La2Pt4CuSi3 (P-4m2)
functional: ML-r2SCAN
plasma frequency: 4.15 eV